Approximate values from a learned model for possibly hypothetical materials (not simulated directly).

- amorphous Nb53Te39Se8: ML-r2SCAN+rVV10 (remark: a learned potential made the glass) energy of formation from the elements -0.3 eV atom⁻¹